Estimated by a model fitted to DFT

1. 2H-tungsten(IV) selenide, Fe–Zr defect pair (Fe_W–Zr_W): ML-estimated HSE06 (remark: shallow levels aren't counted) (0/−) defect level above the top of the valence band 0.24 eV
2. MgO (Fm-3m), Ca on Mg's site next to P on O's site: ML-predicted HSE06 (remark: shallow levels aren't counted) (5+/3+) defect level above the top of the valence band 0.52 eV
3. wurtzite aluminium nitride, Sr–Y defect pair (Sr_Al–Y_Al): estimated HSE06 (remark: shallow levels aren't counted) (+/0) defect level above the top of the valence band 0.78 eV
4. zinc-blende gallium monophosphide, Ag–In defect pair (Ag_Ga–In_Ga): ML-estimated HSE06 (remark: shallow levels aren't counted) (0/−) defect level above the top of the valence band 0.31 eV
5. HfZrO4 (hafnium zirconate) (Pc, no. 7), Ca–F defect pair (Ca_Hf–F_O), ordered alloy phase: ML-HSE06 (remark: shallow levels aren't counted) (+/−) defect level above the top of the valence band 1 eV
6. cubic diamond (carbon), Se–Si defect pair (Se_C–Si_C): ML-predicted HSE06 (remark: shallow levels aren't counted) (+/0) defect level above the top of the valence band 3.26 eV
7. α-gallium mononitride, N–Be defect pair (N_Ga–Be_i): ML-predicted HSE06 (remark: shallow levels aren't counted) (+/0) defect level above the top of the valence band 2.75 eV
8. 4H-carborundum, Te–vacancy defect pair (Te_Si–V_Si): ML-HSE06 (remark: shallow levels aren't counted) (2+/+) defect level above the top of the valence band 0.07 eV
9. diamond cubic Si (Fd-3m), Ti on Si's site next to interstitial H: ML-estimated HSE06 (remark: shallow levels aren't counted) (+/−) defect level above the top of the valence band 0.72 eV
10. cubic diindium trioxide, Ge–S defect pair (Ge_In–S_O): ML-estimated HSE06 (remark: shallow levels aren't counted) (3+/+) defect level above the top of the valence band 1.32 eV
11. rutile titanium(IV) oxide, Cu–Cu defect pair (Cu_Ti–Cu_i): ML-predicted HSE06 (remark: shallow levels aren't counted) (0/−) defect level above the top of the valence band 1.82 eV
12. monoclinic hafnium(IV) oxide, vacancy–Cr defect pair (V_O–Cr_i): ML-HSE06 (remark: shallow levels aren't counted) (2+/+) defect level above the top of the valence band 3.43 eV
13. zircon (ZrSiO4), Si–Na defect pair (Si_O–Na_i): ML-estimated HSE06 (remark: shallow levels aren't counted) (+/0) defect level above the top of the valence band 3.55 eV
14. rhombohedral lanthanum aluminium oxide (R-3c, no. 167), N–Sn defect pair (N_O–Sn_La): ML-estimated HSE06 (remark: shallow levels aren't counted) (+/0) defect level above the top of the valence band 1.66 eV
15. alpha-Al2O3 (R-3c), Zn on Al's site next to interstitial F: ML-predicted HSE06 (remark: shallow levels aren't counted) (2+/+) defect level above the top of the valence band 0.19 eV
16. hafnon (hafnium(IV) silicate), La–Mg defect pair (La_Si–Mg_Hf): ML-predicted HSE06 (remark: shallow levels aren't counted) (0/−) defect level above the top of the valence band 1.32 eV